Predictions of a model fitted to DFT for real and hypothetical materials:

We ran ML-r2SCAN on silver indium disulfide(10-14) surface (R-3m, #166) and found that its ionization potential is 5.25 eV.